Crystal, Symmetry, Theory, Remark, Result
4H-SiC covered by amorphous YScO3, -, ML-r2SCAN with hybrid band edges, a learned potential made the glass; this method failed a lab check, CBO (YScO3 relative to 4H-SiC) 0.3 eV
Ba15LaY2Sn9Au3, P2_1/m, ML-DFT (r2SCAN), -, shear modulus 15 GPa
a-SiO2/a-HfO2 (oxide layer: 50% Ga + 50% Ti), -, ML-DFT (r2SCAN), a learned potential made the glass; this method failed a lab check; the HfO2 is largely crystalline, V_th shift 0.05 V
MgNi5Ag2IrO10, R3m, ML-DFT (r2SCAN), -, ω_p 1.4 eV
RbHg3Br7, C2/m, ML-r2SCAN+rVV10, -, effective hole mass 2.1 m₀
Li (110) on top of PtSe2 (0001), -, ML-r2SCAN+rVV10, this method failed a lab check, work of interfacial separation 1.5 J/m2
LaFe6Pd2TlSb24, P2, ML-DFT (PBEsol), -, shear modulus 61 GPa
"amorphous iron-boron-phosphorus (81 at.% Fe, 9 at.% B and 10 at.% P)", -, ML-DFT (r2SCAN), a learned potential made the glass, formation energy per atom (E_form) 0.0 eV/atom